Formula	Space group	Case	Method	Remark	Result
RaSi₄O₉	P6̄c2	Fe_Si defect	ML-hybrid DFT (HSE06)	further charges may be stable	transition level above valence band (0/-1) 1.44 eV
Cs6AlAs3	P1	-	ML-r²SCAN+rVV10	-	energy of formation -0.60 eV per atom
amorphous AlHfSiON (21.1 at.% Al, 13.1 at.% Hf, 8 at.% Si, 26 at.% O and 31.8 at.% N)	-	-	ML-r²SCAN with HSE06's shift	a learned potential made the glass; this method failed a lab check	predicted Tauc gap 3.94 eV
La₂SbO₅	Fm3̄	-	ML-r²SCAN+rVV10	-	shear modulus 49 GPa